Values estimated by a neural network (not simulated directly)

Compound, Space group, System, Functional, Result
Zn4In2Au5, "P-1, no. 2", -, ML-r2SCAN meta-GGA, plasma frequency 6.14 eV
rutile RuO2, -, "vacancy-mediated O self-diffusion, path: the easiest", ML-r2SCAN on a learned potential's paths, activation barrier for hopping 1.85 eV